formula & space group & case & theory & result \\
\hline
MgFeO(PO4) & Fm-3m, no. 225 & absolute temperature 300 K & ML-r2SCAN+U & isotope-pure lattice thermal conductivity (LTC) 4.3 W/(m K) \\
lithium scandium zirconium sulfide (LiScZrS4) & Pc, no. 7 & absolute temperature 300 K & ML-DFT-r2SCAN & isotope-pure lattice thermal conductivity (LTC) 3.2 W/(m K) \\
Sr6Ca3Th2Sn6Se23 & C2/c, no. 15 & absolute temperature 300 K & ML-r2SCAN+rVV10 & isotope-pure lattice thermal conductivity (LTC) 0.65 W/(m K) \\
rubidium calcium protactinium telluride (Rb3Ca2PaTe6) & P21/c, no. 14 & absolute temperature 300 K & ML-r2SCAN+rVV10 & isotope-pure lattice thermal conductivity (LTC) 1.00 W/(m K) \\
tin iridium oxide (Sn3IrO6) & R-3, no. 148 & absolute temperature 300 K & ML-r2SCAN+U & isotope-pure lattice thermal conductivity (LTC) 5.9 W/(m K) \\
ZnAlSiN3 & P21, no. 4 & temperature: 300 & ML-DFT-r2SCAN & directionally averaged lattice thermal conductivity κl at 300 K for a monoisotopic composition (Peierls–Boltzmann equation, r2SCAN) 63 W/(m K) \\
MgSnO2S & P4mm & at 300 K & ML-DFT-r2SCAN & isotope-pure lattice thermal conductivity (LTC) 23.9 W/(m K) \\
potassium copper oxide (K3Cu2O4) & Cmcm, no. 63 & absolute temperature 300 K & ML-DFT-r2SCAN & isotope-pure lattice thermal conductivity (LTC) 2.42 W/(m K) \\
Li2AgAsO4 & I-42m & at 300 K & ML-DFT-r2SCAN & isotope-pure lattice thermal conductivity (LTC) 3.4 W/(m K) \\
palladium rhodium fluoride (PdRhF6) & R-3, no. 148 & absolute temperature 300 K & ML-DFT-r2SCAN & isotope-pure lattice thermal conductivity (LTC) 12.4 W/(m K) \\
Al2Te2Se & Imm2 & at 300 K & ML-r2SCAN+rVV10 & isotope-pure lattice thermal conductivity (LTC) 7.0 W/(m K) \\
In2TiO4 & Cc & at 300 K & ML-r2SCAN+rVV10 & isotope-pure lattice thermal conductivity (LTC) 3.5 W/(m K) \\
rubidium lead zinc sulfide (Rb2PbZnS4) & I-42m, no. 121 & temperature: 300 & ML-r2SCAN+rVV10 & directionally averaged lattice thermal conductivity κl at 300 K for a monoisotopic composition (Peierls–Boltzmann equation, r2SCAN) 1.65 W/(m K) \\
CdRe3SiSb2P9 & I-42d, no. 122 & - & ML-r2SCAN+rVV10 & directionally averaged lattice thermal conductivity κl at 300 K for a monoisotopic composition (Peierls–Boltzmann equation, r2SCAN) 10.1 W/(m K) \\
calcium protactinium beryllium phosphide (Ca5Pa2Be5P10) & R3m, no. 160 & temperature: 300 & ML-DFT-r2SCAN & directionally averaged lattice thermal conductivity κl at 300 K for a monoisotopic composition (Peierls–Boltzmann equation, r2SCAN) 5.9 W/(m K) \\
Tl2Ba2Mg11Ag2F34 & P-1, no. 2 & temperature: 300 & ML-DFT-r2SCAN & directionally averaged lattice thermal conductivity κl at 300 K for a monoisotopic composition (Peierls–Boltzmann equation, r2SCAN) 1.72 W/(m K) \\
Sr5Ca4La4O15 & P-3m1 & at 300 K & ML-DFT-r2SCAN & isotope-pure lattice thermal conductivity (LTC) 2.75 W/(m K) \\
Sr3GeO5 & I4cm, no. 108 & temperature: 300 & ML-DFT-r2SCAN & directionally averaged lattice thermal conductivity κl at 300 K for a monoisotopic composition (Peierls–Boltzmann equation, r2SCAN) 1.47 W/(m K) \\
ordered Mg0.125Cd0.875O2 & R-3, no. 148 & temperature: 300 & ML-r2SCAN+rVV10 & directionally averaged lattice thermal conductivity κl at 300 K for a monoisotopic composition (Peierls–Boltzmann equation, r2SCAN) 5.3 W/(m K) \\
zinc bismuth iridium oxide (Zn2BiIrO6) & P4/m, no. 83 & absolute temperature 300 K & ML-DFT-r2SCAN & isotope-pure lattice thermal conductivity (LTC) 2.52 W/(m K) \\
cesium beryllium chloride (CsBeCl3) & R-3m, no. 166 & absolute temperature 300 K & ML-r2SCAN+U+rVV10 & isotope-pure lattice thermal conductivity (LTC) 0.68 W/(m K) \\
K2NaGaAs2 & Ibam & at 300 K & ML-r2SCAN+rVV10 & isotope-pure lattice thermal conductivity (LTC) 2.04 W/(m K) \\
lithium tin telluride (Li2Sn2Te3) & R-3m, no. 166 & temperature: 300 & ML-DFT-r2SCAN & directionally averaged lattice thermal conductivity κl at 300 K for a monoisotopic composition (Peierls–Boltzmann equation, r2SCAN) 0.95 W/(m K) \\
strontium calcium cobalt oxide (SrCaCoO4) & P-1, no. 2 & absolute temperature 300 K & ML-DFT-r2SCAN & isotope-pure lattice thermal conductivity (LTC) 2.22 W/(m K) \\
rubidium magnesium phosphide (RbMgP) & P4/nmm, no. 129 & absolute temperature 300 K & ML-DFT-r2SCAN & isotope-pure lattice thermal conductivity (LTC) 4.1 W/(m K) \\
Mg8Zn3CdHgSe13 & Pmn21 & temperature: 300 & ML-DFT-r2SCAN & directionally averaged lattice thermal conductivity κl at 300 K for a monoisotopic composition (Peierls–Boltzmann equation, r2SCAN) 3.5 W/(m K) \\
Zn2C2Se6 & R-3 & at 300 K & ML-r2SCAN+rVV10 & isotope-pure lattice thermal conductivity (LTC) 1.17 W/(m K) \\
Mn3(AsO4)2 & P21/c, no. 14 & absolute temperature 300 K & ML-r2SCAN+U & isotope-pure lattice thermal conductivity (LTC) 1.45 W/(m K) \\
silver zinc indium sulfide (Ag2ZnIn2S5) & Cm, no. 8 & - & ML-DFT-r2SCAN & directionally averaged lattice thermal conductivity κl at 300 K for a monoisotopic composition (Peierls–Boltzmann equation, r2SCAN) 1.43 W/(m K) \\
strontium calcium tantalum oxide (Sr3CaTa2O9) & P21/c, no. 14 & absolute temperature 300 K & ML-DFT-r2SCAN & isotope-pure lattice thermal conductivity (LTC) 2.27 W/(m K) \\
cadmium aluminum sulfide (Cd5Al4S11) & C2, no. 5 & - & ML-r2SCAN+rVV10 & directionally averaged lattice thermal conductivity κl at 300 K for a monoisotopic composition (Peierls–Boltzmann equation, r2SCAN) 3.7 W/(m K) \\
La3SbS6 & P21 & temperature: 300 & ML-DFT-r2SCAN & directionally averaged lattice thermal conductivity κl at 300 K for a monoisotopic composition (Peierls–Boltzmann equation, r2SCAN) 0.95 W/(m K) \\